Values estimated by a neural network for real and hypothetical materials (not calculations):

We ran ML-HSE06 on Ca3 Cr2 La2 O15 Ti3 (Cmmm) and found that its optical permittivity ε_opt is 5.04.
When B4 O25 Ra6 Te3 Zn4 (R3m) is calculated with ML-r2SCAN, the optical permittivity ε_opt is 3.62.
We ran ML-r2SCAN on cadmium selenate (F-43m) and found that its ε∞ (r2SCAN) is 2.38.
When Ag3 Ba4 Ca2 Ga3 O12 (Fmm2) is calculated with ML-r2SCAN, the ε∞ (r2SCAN) is 4.22.
We ran ML-HSE06 on rubidium copper trifluoride (P4/mbm) and found that its optical permittivity ε_opt is 2.42.
We ran ML-r2SCAN on N1 Nb1 O3 Sr2 (Cmc21) and found that its optical permittivity ε_opt is 4.90.
We ran ML-HSE06 on zinc pyrovanadate (C2/m) and found that its optical permittivity ε_opt is 4.50.
We ran ML-HSE06 on Cd2 O8 Ti3 (C2/m) and found that its optical permittivity ε_opt is 4.67.
We ran ML-r2SCAN on Gd1 Nb1 O16 Sn3 Zr3 (P-1) and found that its optical permittivity ε_opt is 4.61.
We ran ML-HSE06 on Au7 Re1 S14 Si4 V1 (C2/c) and found that its optical permittivity ε_opt is 6.22.
We ran ML-r2SCAN on C5H6OS (P63/m) and found that its ε∞ (r2SCAN) is 2.86.
When BaCo(AsO4)2 (P-1) is calculated with ML-HSE06, the optical permittivity ε_opt is 3.93.
When Ge6 Na8 O18 Sn1 (R-3m) is calculated with ML-r2SCAN, the optical permittivity ε_opt is 3.15.
We ran ML-HSE06 on SrMnInCl5 (C2/c) and found that its optical permittivity ε_opt is 3.02.
When LiSrBO3 (P21/c) is calculated with ML-r2SCAN, the ε∞ (r2SCAN) is 2.84.
We ran ML-r²SCAN+U and HSE06 on F6 K2 Mo1 (P-3m1) and found that its optical permittivity ε_opt is 2.20.
When Ca3 Ge2 O7 (I4/mmm) is calculated with ML-r²SCANh, the optical permittivity ε_opt is 3.62.
When Ag2 Hf1 S3 (Cmc21) is calculated with ML-r2SCAN, the optical permittivity ε_opt is 6.97.
When Mg2 O6 Ti1 Zr1 (R3) is calculated with ML-r2SCAN, the ε∞ (r2SCAN) is 4.35.
When leonardsenite (MgAlF5·2H2O) is calculated with ML-r2SCAN, the optical permittivity ε_opt is 1.96.
When Eu1 K1 Na1 O5 Ta1 (P4/nmm) is calculated with ML-HSE06, the optical permittivity ε_opt is 3.20.
When Cu1 Se3 Tl1 Zr1 (Cmcm) is calculated with ML-r²SCAN and r²SCAN+rVV10, the optical permittivity ε_opt is 11.6.
When FeCd2(CN)6 (P-3) is calculated with ML-r²SCAN and r²SCAN+rVV10, the optical permittivity ε_opt is 3.37.
When As2 Cs1 K3 O5 (Cm) is calculated with ML-HSE06, the optical permittivity ε_opt is 2.69.
When Cs1 La1 Se2 (R-3m) is calculated with ML-HSE06, the optical permittivity ε_opt is 4.74.
When SrZn2O3 (Immm) is calculated with ML-r²SCANh, the optical permittivity ε_opt is 3.94.
We ran ML-r²SCAN and r²SCAN+rVV10 on Cl6 Li2 V1 (R-3) and found that its optical permittivity ε_opt is 4.24.
When Br3 Cl3 I1 Nb3 S1 (P3m1) is calculated with ML-r²SCAN and r²SCAN+rVV10, the optical permittivity ε_opt is 6.17.
When Ag1 Au1 Ca2 O4 (Cmce) is calculated with ML-r²SCAN and HSE06, the optical permittivity ε_opt is 4.80.
When Fe1 Na1 O7 P2 (P21) is calculated with ML-HSE06, the optical permittivity ε_opt is 2.86.
When Ag3 F9 Ti1 (Cc) is calculated with ML-r2SCAN, the optical permittivity ε_opt is 5.69.
When Al1 Ge1 Li3 O5 (Pna21) is calculated with ML-HSE06, the optical permittivity ε_opt is 2.70.